Sc5Ge2Sb2 [Cmce] / ML-r²SCAN+rVV10 / plasma frequency: 1.72 eV
SbCe [P-3m1] / ML-r²SCAN, from the Fermi surface / average Drude plasma frequency: 1.06 eV
Y8Sc4As9P3 [Cmm2] / ML-r2SCAN meta-GGA / plasma frequency: 1.44 eV
ordered Hf1.5Ti0.5Pt [Fd-3m] / ML-r2SCAN meta-GGA / plasma frequency: 1.78 eV
intermetallic LaCuAu3 [Cmcm] / ML-r2SCAN meta-GGA / plasma frequency: 4.13 eV
Ca2Rh3Ga9 [C2/c] / ML-r2SCAN meta-GGA / plasma frequency: 3.10 eV
Mn3NiIr5Pt [P6/mmm] / ML-r2SCAN meta-GGA / plasma frequency: 3.72 eV
Ir5Si11 (iridium silicide) [Im-3m] / ML-r2SCAN meta-GGA / plasma frequency: 2.98 eV
intermetallic Mg2Ag5Au [Ama2] / ML-r2SCAN meta-GGA / plasma frequency: 7.22 eV
intermetallic Nd2Cd7 [P-3m1] / ML-r2SCAN meta-GGA / plasma frequency: 3.84 eV
Hf3ScCuIrPt12 [I4mm] / ML-r2SCAN meta-GGA / plasma frequency: 3.62 eV
Hf4FeCuP2 [Pm] / ML-r2SCAN meta-GGA / plasma frequency: 2.53 eV
V4HC2As [Pca21] / ML-r2SCAN meta-GGA / plasma frequency: 2.78 eV
intermetallic LaY3Rh [C2/m] / ML-r2SCAN meta-GGA / plasma frequency: 1.94 eV
Al3Ti3Ca3As6P [I-42m] / ML-r2SCAN meta-GGA / plasma frequency: 2.06 eV
Pd5BiAg5SrSe6 [P4/mmm] / ML-r2SCAN meta-GGA / plasma frequency: 2.25 eV
intermetallic NdCr4In8 [I4/mmm] / ML-r2SCAN meta-GGA / plasma frequency: 2.44 eV
ordered Al0.75Ga2.25Sn0.25Ge0.75 [C2/m] / ML-r2SCAN meta-GGA / plasma frequency: 4.60 eV
intermetallic Sc4AgAu3 [R-3m] / ML-r2SCAN meta-GGA / plasma frequency: 4.67 eV
ScNbSi2 (scandium niobium silicide) [P21/m] / ML-r2SCAN meta-GGA / plasma frequency: 2.61 eV
GdScCo4Si4 (gadolinium scandium cobalt silicide) [I4/mmm] / ML-r2SCAN meta-GGA / plasma frequency: 3.74 eV
intermetallic Ta4CrRu3 [P4/mmm] / ML-r2SCAN meta-GGA / plasma frequency: 4.17 eV
Tl2Zn2Sn [P42/mnm] / ML-r2SCAN meta-GGA / plasma frequency: 5.56 eV
intermetallic Zr4CoPd [P4/mcc] / ML-r2SCAN meta-GGA / plasma frequency: 2.42 eV
intermetallic SrMn2Ru [R-3m] / ML-r2SCAN meta-GGA / plasma frequency: 2.66 eV
Sc3Hf3NbN8 (scandium hafnium niobium nitride) [R-3m] / ML-r2SCAN meta-GGA / plasma frequency: 4.50 eV
intermetallic Sc4Mg5Fe2 [P2/m] / ML-r2SCAN meta-GGA / plasma frequency: 3.05 eV
Hf2Nb7ZnTe10 (hafnium niobium zinc telluride) [I4/mmm] / ML-r2SCAN meta-GGA / plasma frequency: 2.11 eV
intermetallic Mg2Rh2Zn [P4/mbm] / ML-r2SCAN meta-GGA / plasma frequency: 3.94 eV
SnCu6Zr8Gd4Sb [I4mm] / ML-r2SCAN meta-GGA / plasma frequency: 2.47 eV
intermetallic Ni3Mn2Zn4 [Pmmm] / ML-r2SCAN meta-GGA / plasma frequency: 5.00 eV
intermetallic Y6Ag5Bi [Immm] / ML-r2SCAN meta-GGA / plasma frequency: 2.98 eV